- SrIn2As6Pb6O19 in P1, triclinic: ML-r²SCAN effective hole mass 3.5 m_0
- Mg3WO6 in R-3, rhombohedral, zinc replacing magnesium: ML-HSE06 (remark: further charges may be stable) transition level ε(+1/0) measured from the VBM 1.15 eV
- (HfO$_{2}$)$_{0.773}$(Al$_{2}$O$_{3}$)$_{0.105}$(ZrO$_{2}$)$_{0.122}$ glass: ML-r2SCAN with HSE06's shift (remark: a learned potential made the glass; this method failed a lab check) estimated Tauc gap 5.44 eV
- ZnSiN2(010) (Pna2_1)/Bi2Te3(0001) (R-3m): ML-r2SCAN+rVV10 with HSE06 band edges valence band discontinuity ΔEv (positive if higher in the film) -1.20 eV
- In2Sn2O7 in Fd-3m: ML-HSE06, on the structure from r2SCAN+U high-frequency dielectric constant ε∞ 4.19
- amorphous Mo0.69Ti0.06B0.25 alloy: ML-r²SCAN (remark: a learned potential made the glass) density 8.82 g/cm3
- Ga4TeSe3 in P3m1, (10-11) surface, from the bulk band edges: ML-r2SCAN+rVV10 ionisation energy 5.01 eV
- Ti3Rh3PtAlGa4 (1 0 1) in Pm, monoclinic: ML-RPBE RPBE adsorption energy of H -0.49 eV